Estimated by a model fitted to DFT

Within surrogate r2SCAN+rVV10, a film of fluorite-type NiSi₂(110) on monoclinic YTaO₄(001) (remark: this method failed a lab check: work of separation) is found to have a work of separation (WoS) of 0.67 J m-2.

Within surrogate r2SCAN+rVV10, Cmcm HfSi2(010) on P21/m NbSe3(001) is found to have a work of separation (WoS) of 2.01 J m-2.

P63/mmc Al5C3N(0001) on Fm-3m PbSe(111) was studied in surrogate r2SCAN+rVV10, where its work of separation (WoS) equals 0.4 J m-2.

a film of hexagonal Pt₂Ge(101̄0) on bcc Mo(110) was studied in surrogate r2SCAN+rVV10, where its work of separation (WoS) equals 4.59 J m-2.

a film of CsCl-type YbPd(111) on hexagonal Ho(0001) was studied in surrogate r2SCAN+rVV10, where its work of separation (WoS) equals 2.88 J m-2.

Within surrogate r2SCAN+rVV10, Cmcm FeAl6(001) on Im-3m W(110) is found to have a work of separation (WoS) of 4.52 J m-2.

Pm-3m Na3OCl(100) on Pm-3m CsBr(110) was studied in surrogate r2SCAN+rVV10, where its work of separation (WoS) equals 0.38 J m-2.

Within surrogate r2SCAN+rVV10, a film of WC-type MoP(101̄1) on hexagonal Ti(101̄1) is found to have a work of separation (WoS) of 4.64 J m-2.

Within surrogate r2SCAN+rVV10, a film of fcc Ac(110) on tetragonal Ba₂SnO₄(001) (remark: this method failed a lab check: work of separation) is found to have a work of separation (WoS) of 1.01 J m-2.

Within surrogate r2SCAN+rVV10, Fm-3m Co2MnSi(110) on P-3m1 MgAl2C2(10-11) (remark: this method failed a lab check: work of separation) is found to have a work of separation (WoS) of 1.83 J m-2.

a film of tetragonal TaP(001) on tetragonal TaMoN(001) was studied in surrogate r2SCAN+rVV10, where its work of separation (WoS) equals 3.09 J m-2.

Within surrogate r2SCAN+rVV10, a film of orthorhombic PtO₂(010) on orthorhombic SrSnO₃(001) is found to have a work of separation (WoS) of 3.02 J m-2.